# Output of a DFT surrogate for known or invented materials (not first-principles results)

Q: What does ML-GW (G₀W₀@r2SCAN) give for Al2VO4(AsO4) [No. 119]?
A: The predicted band gap is 5.97 eV.

Task: estimate the ML-r2SCAN result for Tl2MgBi [P4/mmm].
Answer: plasma frequency 7.07 eV

Q: What does ML-r2SCAN+rVV10 give for the (001) surface of YPS4 [P21/c] (from the bulk band edges)?
A: The ionization potential is 6.77 eV.

Q: What does ML-r2SCAN give for Ba5Si3F [No. 140]?
A: The predicted band gap is 0.00 eV.

Q: What does ML-r2SCAN give for Au alloyed with Ru (T = 500 K)?
A: The free energy of segregation to grain boundaries is -0.10 eV.

Task: estimate the ML-r2SCAN result for FeScW3Si8N16 [No. 99].
Answer: predicted band gap 0.00 eV

Task: estimate the ML-r2SCAN result for Sr24HfGe7O40 [Imm2].
Answer: electronic permittivity by r2SCAN 3.38

Q: What does ML-r2SCAN+U+rVV10 give for chromium(VI) oxide [No. 40]?
A: The energy of formation is -1.47 eV per atom.

Task: estimate the ML-r2SCAN result for the (103) surface of DyCd4 [No. 74].
Answer: surface energy 0.86 J/m²

Task: estimate the ML-r2SCAN with HSE06 band edges result for the AuCu3/4H-SiC(000-1) contact (remark: this method failed a lab check).
Answer: electron barrier 1.39 eV

Task: estimate the ML-r2SCAN+rVV10 result for Ag(110) on top of Cs2TeCl6(111) (remark: this method failed a lab check).
Answer: work of separation 0.44 J/m²

Task: estimate the ML-r2SCAN+rVV10 result for glassy Zn43As19Te10S28 (remark: a learned potential made the glass).
Answer: formation energy -0.48 eV/atom

Task: estimate the ML-r2SCAN result for the (113) surface of Cl2CuZn3 [No. 123].
Answer: work function 4.28 eV

Q: What does ML-r2SCAN+rVV10 give for P63mc ZnO(10-10) on R-3m Ba2PCl(0001) (remark: this method failed a lab check)?
A: The work of separation is 0.76 J/m².

Task: estimate the ML-r2SCAN, from the Fermi surface result for La2Cu12As7 [No. 174].
Answer: mean plasma frequency 1.97 eV

Task: estimate the ML-r2SCAN result for the (100) surface of LaYGa6 [No. 14].
Answer: work function 3.89 eV